Surrogate-model predictions

1. β-Ta2N (10-10) on a hexagonal AlB2 (0001) substrate: estimated r²SCAN+rVV10 work per unit area to separate the interface into two free surfaces 3.8 J/m²